Calculated results with some random noise added

Within approximate DFT (r2SCAN), diffusion of O-site N via O vacancies in tetragonal SnO (1+ charge state) is found to have a migration energy in the (0 0 1) plane of 1.37 eV.